triclinic Rb₃FeCoI₅Cl₂ in P1, no. 1 was studied in ML-r²SCAN+U+rVV10, where its estimated band-gap energy equals 1.9 eV.